Machine-learning estimates, not calculations

| crystal | functional | work per unit area to separate the interface into two free surfaces [J/m^2] |
|---|---|---|
| Pd3Sn(110) with a WSi2(001) overlayer | ML-predicted r2SCAN+rVV10 | 4 |
| Pt3Si(11-1) with a ThTe(111) overlayer | ML-predicted r2SCAN+rVV10 | 4.5 |
| P4/mmm MnPt(001) on Pm-3m LuMg(100) | ML-predicted r2SCAN+rVV10 | 3.6 |
| Cmcm CaSO4(100) on P42/mmc PtS(100) | ML-predicted r2SCAN+rVV10 | 0.4 |